crystal; symmetry; case; method; remark; result
InGeTe3; P-31m, No. 162; N_Te defect; ML-DD-RSH-CAM; further charges may be stable; transition level above valence band (+1/0) 0.13 eV
NaPt2Zr4 (201); Pnma, No. 62; -; ML-DFT-r2SCAN; -; work function 3.35 eV
C5H7N3O2; P-1, No. 2; -; ML-r²SCAN+rVV10; -; hole mass 6.7 m_e
CoNiB; Ima2; (211) surface; ML-DFT-r2SCAN; -; surface energy 2.56 J/m2
Ba6SrPdSn8O24; P2_1, No. 4; -; ML-DFT (LDA); -; estimated band gap 0.71 eV
Zr6CrAl2; P-62m, No. 189; -; ML-DFT-r2SCAN; -; shear modulus 48.0 GPa
MgRh; Pm-3m, No. 221; -; ML-DFT-r2SCAN; -; plasma energy in r2SCAN 7.36 eV
ruthenium aluminide (110)/zinc fluoride (100) (rutile type) stack; -; -; ML-r²SCAN+rVV10 with HSE06 band edges; -; electron barrier 1.53 eV
ordered LiIn0.5Al0.5; Pmma, No. 51; -; ML-DFT-r2SCAN; -; plasma frequency 3.71 eV
Y3LuSb4I24; P4_1, No. 76; -; ML-r²SCAN+rVV10; -; estimated band gap 2.33 eV
Sn; I4_1/amd, No. 141; dilute Ti impurity; ML-DFT-r2SCAN; -; heat of solution from its element 0.63 eV
amorphous Sb12As7S81; -; -; an ML model of a learned potential; -; density 2.78 g/cm³
Ti2SiPd2AuB2; P-4m2, No. 115; -; ML-DFT-r2SCAN; -; shear modulus 62 GPa
La4SiO8; Pnma, No. 62; at a temperature of 300 K; ML-DFT-r2SCAN; -; isotopically pure lattice thermal conductivity 2.04 W/(m K)
CuPd(110)/tellurium dioxide (100) (paratellurite type) stack; -; -; ML-r²SCAN+rVV10 with HSE06 band edges; -; electron barrier 1.93 eV
MgIn2; P-3m1, No. 164; -; ML-r²SCAN+U+rVV10; -; estimated band gap 0.00 eV
Fm-3m MgO(100) on R-3m CaGeN2(11-20); -; -; ML-r²SCAN+rVV10 with HSE06 band edges; -; valence offset (film less substrate) -1.90 eV
lithium selenide (111)/tetragonal barium titanate (100) junction; -; -; ML-r²SCAN+rVV10; this method failed a lab check; work of separation 0.90 J/m²
indium β-alumina (InAl11O17); -; -; ML-DFT-r2SCAN; -; mean lattice thermal conductivity with one isotope of each element at 300 K by the Boltzmann equation in r2SCAN 6.5 W/(m K)
ZrS3; P2_1/m, No. 11; Te_S defect, defect formation energy minimized over growth conditions; ML-r²SCAN+rVV10 with HSE06 band edges; further charges may be stable; formation energy with Fermi level in mid gap 0.67 eV
In0.5625Ga0.4375As/In0.75Al0.25As0.875P0.125 on GaSb(001); -; -; ML-HSE06 with spin–orbit coupling; this method failed a lab check; hole barrier from the first layer into the second 0.21 eV
Y2O3; P-3m1; N on O's site; ML-DFT-HSE06; further charges may be stable; transition level above valence band (0/-1) 2.10 eV
Ba3Ta2NbN10 (110); I4mm, No. 107; -; an ML model of the study of adsorption in HSE06+D4 (starting from r²SCAN's structures); -; adsorption energy of S by HSE06+D4 -1.69 eV
YPd; Cmcm, No. 63; -; ML-DFT-r2SCAN; -; mean linear thermal expansion at 300 K 11.6 ppm/K